Estimates, from a fitted model

The ML-estimated linear coefficient of thermal expansion of Ti3Si0.17Ge0.83C2 at room temperature is 7.9 10⁻⁶/K.

The ML-estimated fundamental gap of Zn2Bi2HgO6 at room temperature is 2.59 eV.

The ML-estimated average atomic volume of sodium titanium fluoride (Na2TiF4) at room temperature is 12.63 Å³.

The ML-estimated electrical resistivity of rhodium germanide (Rh5Ge3) at room temperature is 152 μΩ cm.

The ML-estimated electrical resistivity of orthorhombic niobium palladium telluride (NbPdTe5) (Cmcm) at room temperature is 48.1 μΩ cm.

The ML-estimated fundamental gap of As0.5O0.5 at room temperature is 2.89 eV.

The ML-estimated fundamental gap of Cr2AgPS10 at room temperature is 1.17 eV.

The ML-estimated highest phonon frequency of RbCSO at room temperature is 1721 cm^-1.